silver(111) bonded to molybdenum monocarbide (101̄1) | ML-r2SCAN+rVV10 (remark: this method failed a lab check) | interfacial cleavage energy 2.33 J m-2
anti-Th3P4-type Gd₄Sb₃, (332) facet | ML-r2SCAN+rVV10 | γ_surf 1.16 J m-2
nickel lead sulfide (Ni₉Pb₆S₈) in P2/m | ML-r2SCAN+rVV10 | heat of formation -0.44 eV atom⁻¹
amorphous Ge22S67Te11 | ML-r2SCAN+D3 (remark: a learned potential made the glass) | estimated electronic gap not counting tail states 1.98 eV
KYIn₄Ge₂W₆O₃₀ in P1̄, Y-site Sm | ML-HSE06 (remark: further charges may be stable; 4f levels left out) | charge-state transition level (+/0) referenced to the VBM 0.77 eV
Ti6TaSnO in Pmn21, (100) surface | ML-r2SCAN | γ_surf 1.96 J m-2
silicon aluminum oxynitride glass (Si₀.₅₁Al₀.₄₉O₁.₀₈₈N₀.₄₄₄) | ML-r2SCAN (remark: a learned potential made the glass) | estimated band gap (tail states included) 3.57 eV
CaMnPt₂ intermetallic in Fm3̄m, (110) facet | ML-r2SCAN | work function φ 3.32 eV
lanthanum aluminum silicide (LaAl₃Si) in I4mm | ML-r2SCAN | plasma energy 5.05 eV
crystalline Ta3TiN4 on amorphous Al2O3 with 7 O/nm² between them | ML-r2SCAN (remark: a learned potential made the glass) | unrelaxed work of adhesion 3.86 J m-2
KNaSO₄ in P3m1, (0001) facet | ML-r2SCAN+rVV10 | γ_surf 0.47 J m-2
Sn–Te–Se glass (7 at.% Sn, 18 at.% Te and 75 at.% Se) | ML-r2SCAN (remark: a learned potential made the glass) | low-frequency dielectric constant 14.1
Ba₂SnTe₃F₂ in Pnma | ML-HSE06 | ion-clamped dielectric constant 5.94
LaZrSbO₆ in Pna2₁ | ML-r2SCAN | average linear thermal expansion coefficient at 300 K 5.1 ppm/K
potassium sodium erbium fluoride (K₂NaErF₆) in C2/c | ML-r2SCAN | ε(0) 7.3
lanthanum nitride (LaN₂) in C2/c, (111̄) facet | an ML model of the study of adsorption in HSE06+D4 (starting from r2SCAN's structures) | ΔE_ads of F (HSE06-D4) -1.86 eV